Estimated by a model fitted to DFT

Task: estimate the ML-r2SCAN+rVV10 result for Cmcm ScGe(010) on R-3m BaGeF6(01-12) (remark: this method failed a lab check: work of separation).
Answer: W_sep 1 J/m2

Task: estimate the ML-r2SCAN+rVV10 result for P-3m1 TiTe2(0001) on P21/m TiS3(10-1) (remark: this method failed a lab check: work of separation).
Answer: W_sep 0.3 J/m2

Q: What does ML-r2SCAN+rVV10 give for Fm-3m titanium nitride (100) grown on Pnnm osmium diphosphide (101) (remark: this method failed a lab check: work of separation)?
A: The W_sep is 2 J/m2.

Task: estimate the ML-r2SCAN+rVV10 result for Fm-3m iridium(110) grown on Pm-3m uranium trioxide (100) (remark: this method failed a lab check: work of separation).
Answer: W_sep 1.4 J/m2

Task: estimate the ML-r2SCAN+rVV10 result for P6₃/mmc zinc(0001) grown on P-31m ditantalum nitride (0001).
Answer: W_sep 3.5 J/m2

Task: estimate the ML-r2SCAN+rVV10 result for R-3c TeO3(12-32) on R-3m NaRhO2(10-14).
Answer: W_sep 1.7 J/m2

Task: estimate the ML-r2SCAN+rVV10 result for Pm-3m Ti₃AlN(110) grown on P4/mbm V₃B₂(201).
Answer: W_sep 4.8 J/m2

Task: estimate the ML-r2SCAN+rVV10 result for Pnma SrCaGe(001) grown on R-3 zinc hexafluorostannate (01-12).
Answer: W_sep 1.9 J/m2

Task: estimate the ML-r2SCAN+rVV10 result for Pd(111) on RuB2(110) (ruthenium diboride structure) (remark: this method has passed no lab check, and failed one on pairs that react).
Answer: W_sep 4.2 J/m2

Q: What does ML-r2SCAN+rVV10 give for a rhodium(001) coating on rhodium silicide (110) (remark: this method has passed no lab check, and failed one on pairs that react)?
A: The W_sep is 4.3 J/m2.

Q: What does ML-r2SCAN+rVV10 give for Pm-3m cesium chloride (110) grown on Fm-3m rubidium oxide (110)?
A: The W_sep is 0.4 J/m2.

Task: estimate the ML-r2SCAN+rVV10 result for Fm-3m platinum(111) grown on P4/mmm Ca₃BN₃(110) (remark: this method failed a lab check: work of separation).
Answer: W_sep 2 J/m2